Neural-network predictions for materials that may not exist (not first-principles results)

Task: estimate the ML-DFT-r2SCAN result for rhombohedral Sr₂AgRuSe₆ (R3).
Answer: widest phononic band gap 18 cm^-1

Q: What does ML-DFT-r2SCAN give for monoclinic Ba₃Ge₄P₆ (P2₁/m)?
A: The widest phononic band gap is 20 cm^-1.

Q: What does ML-DFT-r2SCAN give for triclinic Zr₄Mo (P1̄)?
A: The widest phononic band gap is 0 cm^-1.

Task: estimate the ML-DFT-r2SCAN result for Yb3Ga5 (Cmcm).
Answer: widest phononic band gap 6 cm^-1